Approximate values from a learned model for materials that may not exist

When rhombohedral Sn<sub>4</sub>Y<sub>21</sub>Li<sub>7</sub>Sb<sub>29</sub>Te<sub>3</sub> (R-3m) is calculated with ML-r2SCAN meta-GGA, the bulk modulus is 53 GPa.

We ran ML-r2SCAN+rVV10 on rhombohedral C<sub>12</sub>H<sub>7</sub>Cl<sub>3</sub> (trichlorobiphenyl) (R-3) and found that its formation energy is -0.02 eV/atom.

We ran ML-r2SCAN+rVV10 on monolayer HfS2 on Au(100) and found that its unrelaxed work of separation is 0.63 J/m².

When Sn(100) on a N-terminated Ti<sub>3</sub>AlN(001) (antiperovskite structure) substrate is calculated with ML-r2SCAN+rVV10 (remark: this method failed a lab check), the work of separation is 1.58 J/m².

We ran ML-r2SCAN+rVV10 on Cmc21 BaMgF4(010) on Fm-3m Mg2Si(110) (remark: this method failed a lab check) and found that its work of separation is 0.66 J/m².

We ran ML-RPBE on the (001) orthorhombic Ga<sub>3</sub>Ca<sub>4</sub>Si surface (Pmm2) and found that its adsorption energy of S by RPBE is -2.28 eV.

We ran ML-r2SCAN and r2SCAN+rVV10 on CoMn2AlTe4 (Pmn21) and found that its electronic permittivity is 7.96.

When Cl<sub>O</sub> in triclinic ordered Ga<sub>1.5</sub>Al<sub>0.5</sub>O<sub>3</sub> (P-1) is calculated with ML-HSE06 hybrid DFT (remark: further charges may be stable), the transition level above valence band (+1/0) is 4.64 eV.